Learned estimates of DFT results for possibly hypothetical materials (not first-principles results):

ML-DFT-r2SCAN run on Na2ReH9 in P-62m, at 300 K finished: median free path (heat carriers) = 14.9 nm
ML-DFT-r2SCAN run on monoclinic MgCuO2 in Pc, 300 K finished: median free path (heat carriers) = 56 nm
ML-DFT-r2SCAN run on monoclinic Ag7NbS6 in Pc, 300 K finished: median free path (heat carriers) = 3.8 nm
ML-DFT-r2SCAN run on triclinic Sr2Y2Se5 in P-1, 300 K finished: median free path (heat carriers) = 27.1 nm
ML-r²SCAN+rVV10 run on trigonal Cd2Ga2Se3O2 in P-3m1, 300 K finished: median free path (heat carriers) = 23.9 nm
ML-r²SCAN+rVV10 run on Sc3AgGeTe7 in P63, at 300 K finished: median free path (heat carriers) = 20.5 nm
ML-r²SCAN+rVV10 run on trigonal ScCrTeO6 in P321, 300 K finished: median free path (heat carriers) = 82 nm
ML-r²SCAN+rVV10 run on rhombohedral Cs3SbP2Se3S6 in R3m, 300 K finished: median free path (heat carriers) = 12.0 nm
ML-r²SCAN+U run on Cr2Sn3P14O42 in Pnnm, at 300 K finished: median free path (heat carriers) = 7.4 nm
ML-r²SCAN+rVV10 run on monoclinic Zn3Cd3Te4Se2 in Cc, 300 K finished: median free path (heat carriers) = 136 nm
ML-DFT-r2SCAN run on orthorhombic yttrium sulfate (Y2(SO4)3) in Pbcn, 300 K finished: median free path (heat carriers) = 3.8 nm
ML-r²SCAN+U run on trigonal Mg2PO3 in P-3m1, 300 K finished: median free path (heat carriers) = 19.0 nm
ML-DFT-r2SCAN run on cubic germanium disulfide (GeS2) in Fd-3m, 300 K finished: median free path (heat carriers) = 59 nm
ML-r²SCAN+U run on MnHg2Sb2(PO4)6 in R-3, at 300 K finished: median free path (heat carriers) = 5.9 nm
ML-DFT-r2SCAN run on orthorhombic Sr8PrAl7Sb8O8 in P212121, 300 K finished: median free path (heat carriers) = 27.6 nm
ML-r²SCAN+U run on rhombohedral La3SO6 in R-3, 300 K finished: median free path (heat carriers) = 35.0 nm